These notes report only estimates from a machine-learned model of what the named methods would give, not calculations or measurements. Some random noise has been added.

Turning to the nearest-neighbour configuration of Na at a site normally held by Te and a single O adatom in monolayer MoTe2, the ML-predicted HSE06 pair binding energy (neutral charge states, negative if unbound) amounts to 3.30 eV.
The table lists the ML-predicted HSE06 neutral-state binding energy for the nearest-neighbour pair of the Zr interstitial and C occupying one O site in wurtzite ZnO as about 3.91 eV.
Here the segregation energy for substitutional Al on the Si site at the interface between TaNi3 and Si(001) (remark: an idealized interface) is given by ML-predicted r2SCAN as about -1.1 eV.
For substitutional S on the O site immediately neighbouring the Zr_In substitutional defect in InGaZnO4 (P2/m), the binding energy (neutral pair relative to its separate neutral parts, positive if bound) expected from ML-predicted HSE06 is about -0.5 eV.
The short answer is that the ML-predicted HSE06 defect-pair binding energy (all species neutral, positive for attraction) for SiGe containing the Nb interstitial and Ta at an interstitial site as nearest neighbours is about 1.0 eV.
For the 1NN complex of an interstitial Ta atom with substitutional Au on the Si site in SiGe, the defect binding energy (pair and separate parts all uncharged, positive means bound) at the ML-predicted HSE06 level of theory is 1.78 eV.
Entry for an interface holding C impurities at 3.5e14 cm⁻² between Au(111) and Mo-ended A15-type Mo3Si(001) (remark: not checked against measurements): ML-predicted r2SCAN relaxed work of adhesion = 1.9 J/m².
In this work, the relaxed adhesion energy (work per area to split the interface, minimized over which surface keeps the impurity) for Cu(001) in contact with rutile-type MgF2(110) across an interface containing 7.6e14 atoms/cm² of C (remark: this method failed a lab check: a work of adhesion's change between two substrates) at the ML-predicted r2SCAN+rVV10 level is about 0.5 J/m².
In ML-predicted r2SCAN, the segregation energy (dopant energy at the best interface site minus that inside the semiconductor) associated with Ta at an interstitial site at the plane of contact between HfGe and Si(111) (remark: an idealized interface) is -3.54 eV.
For a system consisting of an extra Nb atom between lattice sites attached to the vacancy-dopant cluster AlV in silicon, the ML-predicted HSE06 sequential binding energy (energy with which the preformed neutral cluster holds one further neutral interstitial) is 2.77 eV.
We report the ML-predicted HSE06 pair binding energy for a defect pair in monolayer MoTe2 with a single Ti adatom next to the Mo vacancy (remark: all defects neutral) as about 3.7 eV.
Our ML-predicted r2SCAN estimate of the dopant segregation energy (positive if the dopant prefers the semiconductor interior to every interface site) for an interstitial Li atom located at the Si(001)/Hf3Ge2 boundary (remark: an idealized interface) is about -0.6 eV.
Modelling anti-CdI2-type Nb2C(0001) coated with W(110), with 3.5 atoms of Cr per square nanometre at the boundary (remark: not checked against measurements) with ML-predicted r2SCAN, one finds that the separation energy per unit area (after relaxation, impurity kept on the side that minimizes the energy) is 4.14 J/m2.
